# Neural-network predictions for materials that may not exist

We ran ML-r2SCAN+rVV10 on H2SiCO [P-62m] and found that its heat of formation is -1.0 eV atom⁻¹.
We ran ML-HSE06 on As-site Se in AsIn2P [I-42d] (remark: further charges may be stable) and found that its (+/0) defect level above the top of the valence band is 0.9 eV.
We ran ML-r2SCAN+rVV10 on As6NSr12 [R-3] and found that its shear modulus is 16 GPa.
When amorphous Sr0.71Si0.29OxNy (N/(N+O) = 0.28) is calculated with ML-r2SCAN with HSE06's shift (remark: a learned potential made the glass; this method failed a lab check), the estimated Eg (Tauc) is 3.4 eV.
When In4Se14Ti7 [P63/m] is calculated with ML-r2SCAN, the estimated energy band gap is 0.0 eV.
When Co on Cu's site in Cu2GeTe2S [Cmc21] (in the growth that favours it most) is calculated with ML-r2SCAN+rVV10 with HSE06 band edges (remark: further charges may be stable), the defect formation energy at mid-gap is 0.7 eV.
We ran ML-r2SCAN+rVV10 on the (11-24) surface of BeHg2Te3 [P6/mmm] and found that its surface energy γ is 0.3 J/m^2.
When Ta2W5 [Cm] is calculated with ML-r2SCAN, the bulk modulus B0 is 284 GPa.
We ran ML-r2SCAN on Ca5Zn4Ga6Sn4Rh [P1] and found that its bulk modulus B0 is 57 GPa.
When CdGeAs2(100) on a LaLuO3(111) substrate is calculated with ML-r2SCAN+rVV10 with HSE06 band edges, the VBO (CdGeAs2 − LaLuO3) is 2.6 eV.
We ran ML-r2SCAN on amorphous Ge35Sb6Se59 (remark: a learned potential made the glass) and found that its DC dielectric constant is 15.
We ran ML-r2SCAN+rVV10 on the (130) surface of In2TeS4 [I4/m] (from the bulk band edges) and found that its VBM depth below vacuum is 6.1 eV.